Machine-learning estimates, not calculations

Im-3m Fe(100) on P63/mmc Ti2AlN(0001) / surrogate r2SCAN+rVV10 / work of separation 4.62 J/m²
rhombohedral Ni3S2(10-11) covered by hexagonal Zr5Si3(10-10) / surrogate r2SCAN+rVV10 / work of separation 3.31 J/m²
columbite MgNb2O6(100) covered by tetragonal Nb5Si3(101) / surrogate r2SCAN+rVV10 (remark: this method failed a lab check: work of separation) / work of separation 2.01 J/m²
Fm-3m NiSi2(110) on Im-3m W(110) / surrogate r2SCAN+rVV10 / work of separation 4.45 J/m²
orthorhombic Ni3B(001) covered by orthorhombic NiSi(011) / surrogate r2SCAN+rVV10 / work of separation 4.93 J/m²
tetragonal FePt(100) covered by WC-type ZrTe(10-11) / surrogate r2SCAN+rVV10 / work of separation 3.51 J/m²
hexagonal BeO(10-10) covered by monoclinic LuTaO4(010) / surrogate r2SCAN+rVV10 / work of separation 0.63 J/m²
La(111) coating on LaScO3(010) / surrogate r2SCAN+rVV10 (remark: this method failed a lab check: a work of adhesion's change between two substrates) / work of separation 2.07 J/m²
Zr(0001) coating on ε-TaN-type TaN(11−20) / surrogate r2SCAN+rVV10 (remark: this method has passed no lab check, and failed one on pairs that react) / work of separation 4.12 J/m²
cubic Cs2TeBr6(111) covered by rhombohedral BiI3(0001) / surrogate r2SCAN+rVV10 / work of separation 0.18 J/m²
cubic LaRh2(110) covered by β′-TaRu(101) / surrogate r2SCAN+rVV10 / work of separation 4.1 J/m²
orthorhombic Sr3GeO(010) covered by cubic Li3Sb(100) / surrogate r2SCAN+rVV10 / work of separation 1.3 J/m²
cubic TaC(100) covered by orthorhombic TiSi(210) / surrogate r2SCAN+rVV10 / work of separation 1.87 J/m²
orthorhombic SrHfO3(001) covered by tetragonal V3B2(201) / surrogate r2SCAN+rVV10 (remark: this method failed a lab check: work of separation) / work of separation 2.69 J/m²
cubic LuPd(100) covered by hexagonal Nb3Se4(11-20) / surrogate r2SCAN+rVV10 / work of separation 1.97 J/m²
monoclinic ScAl3N4(010) [wurtzite (11-20)] covered by hexagonal Zr3Al3C5(0001) / surrogate r2SCAN+rVV10 (remark: this method failed a lab check: work of separation) / work of separation 2.3 J/m²
cubic RuSi(110) covered by B2 ErMg(110) / surrogate r2SCAN+rVV10 (remark: this method failed a lab check: work of separation) / work of separation 3.39 J/m²
tetragonal Zr3GeO8(001) covered by cubic Tl2PtCl6(100) / surrogate r2SCAN+rVV10 / work of separation 0.26 J/m²
tetragonal LuPO4(110) covered by fcc Co(100) / surrogate r2SCAN+rVV10 (remark: this method failed a lab check: work of separation) / work of separation 0.77 J/m²
hexagonal Nb3Se4(11-20) covered by hexagonal Nb3S4(11-20) / surrogate r2SCAN+rVV10 / work of separation 2.15 J/m²
cubic PdCu3(111) covered by tetragonal CoPt(001) / surrogate r2SCAN+rVV10 / work of separation 3.59 J/m²
tetragonal Si3Ge(110) [diamond structure (100)] covered by cubic NaCl(100) / surrogate r2SCAN+rVV10 / work of separation 0.27 J/m²
Pm-3m TiIr3(110) on P-4m2 InGaSb2(100) [zincblende (110)] / surrogate r2SCAN+rVV10 (remark: this method failed a lab check: work of separation) / work of separation 2.95 J/m²
trigonal Co2AlSi2(01-11) covered by cubic ZrIr3(100) / surrogate r2SCAN+rVV10 / work of separation 5.38 J/m²
rhombohedral KSmS2(10-14) covered by cubic SrMg(110) / surrogate r2SCAN+rVV10 (remark: this method failed a lab check: work of separation) / work of separation 0.84 J/m²
P42/n Nb3Si(110) on Fd-3m Y2Ti2O7(110) / surrogate r2SCAN+rVV10 (remark: this method failed a lab check: work of separation) / work of separation 1.78 J/m²
trigonal Ti2O(10-10) covered by cubic MgAg(110) / surrogate r2SCAN+rVV10 / work of separation 2.74 J/m²
cubic Ge(110) covered by monoclinic Ga2O3(100) / surrogate r2SCAN+rVV10 / work of separation 0.37 J/m²
cubic PbS(111) covered by rhombohedral SrSn2As2(0001) / surrogate r2SCAN+rVV10 (remark: this method failed a lab check: work of separation) / work of separation 0.45 J/m²
tetragonal TiAl3(112) covered by orthorhombic Ru5Si3(010) / surrogate r2SCAN+rVV10 / work of separation 3.94 J/m²
PbFCl-type NdSF(001) covered by tetragonal CuGaSe2(101) / surrogate r2SCAN+rVV10 / work of separation 0.39 J/m²
Mg(0001) coating on MoSi2(110) / surrogate r2SCAN+rVV10 (remark: this method has passed no lab check, and failed one on pairs that react) / work of separation 1.96 J/m²